Estimated by a model fitted to DFT

Calculations on the ZrGeTe4(010)/GeSe(001) interface with estimated r2SCAN+rVV10 yield a work of separation of 0.2 J m-2.
With estimated r2SCAN+rVV10, we obtain for the trigonal GeO2(10-11)/CsHgF3(100) interface a work of separation of 1.4 J m-2.
Calculations on Fm-3m TaC(100) on P42/mnm MnF2(100) with estimated r2SCAN+rVV10 (remark: this method failed a lab check: work of separation) yield a work of separation of 1.2 J m-2.
With estimated r2SCAN+rVV10, we obtain for the LaPb3(100)/Ca4Bi2O(001) interface (remark: this method failed a lab check: work of separation) a work of separation of 1 J m-2.